Calculated results with some random noise added

Crystal	Space group	Case	Theory	Remark	Result
IGZO	P2/m	Li-on-Zn substitution neighboring a Li-on-Zn substitution, an ordered alloy	approximate HSE	the host may rearrange around Li_Zn–Li_Zn(0)	E_b (neutral pair from neutral constituents, positive means attraction) 0.3 eV
rhombohedral lanthanum aluminum oxide	-	Sr-on-La substitution neighboring a Sr-on-La substitution	approximate HSE	-	E_b (Fermi energy at mid-gap, positive means attraction) -0.23 eV
Sc2O3	Ia-3	C migration by the vacancy mechanism, bixbyite, on O's site, paired with a vacancy of O, charge 0	approximate HSE	-	migration barrier for 3D diffusion 2.54 eV
hexagonal boron nitride	-	H interstitial defect neighboring a H interstitial defect	approximate HSE	-	E_b (neutral pair from neutral constituents, positive means attraction) 3.96 eV
zinc-blende GaAs	F-43m	Sn on Ga's site next to a vacancy of As	approximate HSE	Sn_Ga–v_As can rearrange into a lower defect	trap level E_t − E_v (2+/0) 0.83 eV
o-hafnium dioxide	Pca21	Mg-on-Hf substitution neighboring a Mg-on-Hf substitution	approximate HSE	Mg_Hf–Mg_Hf(-4) may not be converged	trap level E_t − E_v (2-/4-) 2.31 eV
corundum (aluminium oxide)	-	Ca-on-Al substitution neighboring a H interstitial defect	approximate HSE	-	trap level E_t − E_v (0/2-) 5.26 eV
cubic yttrium(III) oxide	-	Al-on-Y substitution neighboring a H interstitial defect	approximate HSE	-	trap level E_t − E_v (+/-) 3.59 eV
α-quartz silicon dioxide	P3221	Al-on-Si substitution neighboring a Mg-on-Si substitution	approximate HSE	the host may rearrange around Al_Si–Mg_Si(+1); the host may rearrange around Al_Si–Mg_Si(0)	trap level E_t − E_v (+/0) 0.83 eV
beta-gallia	C2/m	Be-on-Ga substitution neighboring a Li interstitial defect	approximate HSE	-	E_b (Fermi energy at the conduction band edge, positive means attraction) 0.91 eV
TiN	Fm-3m	O migration by the vacancy mechanism, rock-salt, on N's site, paired with a vacancy of N	approximate r²SCAN	-	migration barrier for 3D diffusion 3.09 eV
β-silicon carbide	-	Al-on-Si substitution neighboring an O-on-C substitution	approximate HSE	Al_Si(0) may not be converged	E_b (neutral pair from neutral constituents, positive means attraction) 2.91 eV
rutile TiO2	P42/mnm	Mg on Ti's site next to a vacancy of O	approximate HSE	sensitive to the host's soft mode	E_b (neutral pair from neutral constituents, positive means attraction) 5.78 eV
zinc-blende CdTe	F-43m	Ag on Cd's site next to As on Te's site	approximate HSE	the host may rearrange around Ag_Cd–As_Te(0)	E_b (neutral pair from neutral constituents, positive means attraction) 0.91 eV
hafnon (hafnium orthosilicate)	-	B-on-Si substitution neighboring antisite Si on the Hf sublattice	approximate HSE	-	E_b (B(Si)⁰ + Si(Hf)⁰ → (B(Si)-Si(Hf))⁰, positive means attraction) 1.17 eV
2H-tungsten diselenide	P63/mmc	N-on-Se substitution neighboring an O-on-Se substitution	approximate HSE	-	E_b (neutral pair from neutral constituents, positive means attraction) -0.49 eV
B4 zinc(II) oxide	-	S-on-O substitution neighboring a Sn-on-Zn substitution	approximate HSE	-	E_b (S(O)⁰ + Sn(Zn)²⁺ → (S(O)-Sn(Zn))²⁺, positive means attraction) 0.15 eV
monoclinic zirconium oxide	-	Zr-vacancy-assisted migration of Zr-site La, q=-5	approximate HSE	-	ΔE_m ([0 0 1] direction) 2.95 eV
wurtzite AlN	P63mc	O on N's site next to Zr on Al's site	approximate HSE	-	trap level E_t − E_v (0/-) 4.79 eV
wurtzite beryllia	-	Li-on-Be substitution neighboring a missing Be atom	approximate HSE	Li_Be–v_Be(+2) can rearrange into a lower defect; the host may rearrange around Li_Be–v_Be(+2); Li_Be–v_Be(+1) can rearrange into a lower defect; Li_Be–v_Be can rearrange into a lower defect	trap level E_t − E_v (2+/+) 0.3 eV
La2O3	P-3m1	Ca migration by the vacancy mechanism, hexagonal, on La's site, paired with a vacancy of La, charge -4	approximate r²SCAN	The guest and the vacancy have formal charges of one sign, so they may repel, and be kept together only by the definition	migration energy in the (0 0 1) plane 1.69 eV
wurtzite gallium(III) nitride	-	In-on-Ga substitution neighboring a missing N atom	approximate HSE	-	E_b (neutral pair from neutral constituents, positive means attraction) 0.6 eV
zircon-type ZrSiO4	-	F-on-O substitution neighboring a missing Zr atom	approximate HSE	-	E_b (F(O)⁺ + V(Zr)²⁻ → (F(O)-V(Zr))⁻, positive means attraction) 1.7 eV
ordered Hf0.5Zr0.5O2	Pc	F-on-O substitution neighboring a Sc-on-Hf substitution, an ordered alloy	approximate HSE	the host may rearrange around Sc_Hf(+1)	E_b (Fermi level at the host's own trapped hole's level, positive means attraction) 0.13 eV
bixbyite In2O3	Ia-3	Al on In's site next to Ge on In's site	approximate HSE	-	E_b (Fermi energy at mid-gap, positive means attraction) -0.16 eV
zincblende gallium antimonide	F-43m	gallium–antimony divacancy	approximate HSE	-	trap level E_t − E_v (0/2-) 0.55 eV
zincblende indium(III) phosphide	-	H interstitial defect neighboring a H interstitial defect	approximate HSE	-	E_b (H(i)⁻ + H(i)⁺ → (H(i)-H(i))⁰, positive means attraction) 1.78 eV
diamond cubic silicon	Fd-3m	substitutional Zn neighboring an O interstitial defect	approximate HSE	-	E_b (Zn(Si)⁻ + O(i)⁰ → (Zn(Si)-O(i))⁻, positive means attraction) 0.28 eV
zincblende boron arsenide	-	B-vacancy-assisted migration of B-site Ge, q=-2	approximate r²SCAN	-	migration barrier for 3D diffusion 4.07 eV
beta-silicon nitride	-	P-on-Si substitution neighboring an O interstitial defect	approximate HSE	-	trap level E_t − E_v (0/-) 1.69 eV
cubic diamond (carbon)	-	substitutional Ge neighboring a C self-interstitial	approximate HSE	-	E_b (Ge(C)⁰ + C(i)⁻ → (Ge(C)-C(i))⁻, positive means attraction) 2.79 eV
Ni	Fm-3m	Co migration by the vacancy mechanism, fcc, on Ni's site, paired with a vacancy of Ni	approximate r²SCAN	-	migration barrier for 3D diffusion 1.06 eV